Estimated by a model fitted to DFT

Calculations on a Fm-3m AcH2 (110)/P42/nmc HfO2 (001) junction with ML-r2SCAN+rVV10 (remark: this method failed a lab check: work of separation) yield an ideal work of separation (W_sep) of 1.16 J/m².
With ML-r2SCAN+rVV10, we obtain for a P-6m2 MoP (10-11)/P6/mmm ZrB2 (10-11) junction an ideal work of separation (W_sep) of 3.5 J/m².